A fitted model's guesses for possibly hypothetical materials.

Compound	Space group	Functional	Remark	Result
Ba₃PdPt	C2/m	ML-r²SCAN	-	mean sound speed 1.41 km/s
Y₄Au₄Ga	I4/mmm	ML-r²SCAN	-	plasmonic quality −ε1/ε2 at 633 nm 0.40
carbon-hydrogen glass (69 at.% C and 31 at.% H, ρ = 2.822 g/cm³)	-	ML-r2SCAN+rVV10	a learned potential made the glass	mean bond length 1.503 Å
BaTa₂TeO₈	C2/m	ML-r2SCAN shifted to the HSE06 gap	-	refractive index at long wavelengths 2.09
Fm-3m NbC(100) on I4/mmm VNi3(112)	-	ML-r2SCAN+rVV10	-	contact potential -1.43 eV
Ba₁₅NbGa₆CoPt	Imma	ML-r²SCAN	-	permittivity at 633 nm (ε1) -0.6
Zr3NiRhCuAl3	P-6	ML-r²SCAN	-	resistivity times mean free path along best axis 10.4 ×10⁻¹⁶ Ω m²
In₃ZrSn₃O₁₂	R3	ML-r²SCAN	-	states at Fermi level 0.096 per eV per atom
Y3NbO7	C2221	ML-r2SCAN shifted to the HSE06 gap	-	refractive index at long wavelengths 2.03
LaCu₃P₂	C2/m	ML-r²SCAN	-	states at Fermi level 0.130 per eV per atom
ZrCoPtAl	P3m1	ML-r²SCAN	-	states at Fermi level with spin-orbit coupling 0.442 per eV per atom
Cu₃Te₂S	Imm2	ML-r²SCAN	-	absorption of a small sphere in water (700 to 1350 nm) 3.96 μm²/μm³
Ti₂CrIr₂CuMg₂	P-4m2	ML-r²SCAN	-	log moment slope with log volume 1.15
UMn₂Ge₂	I4/mmm	ML-r²SCAN	-	Poisson ratio 0.229
ScCo₂GaC	Cmcm	ML-r²SCAN	-	absorption of a small sphere in water (700 to 1350 nm) 5.61 μm²/μm³
Rb₃CoH₆	Pnma	ML-r2SCAN shifted to the HSE06 gap	-	Abbe number 30.8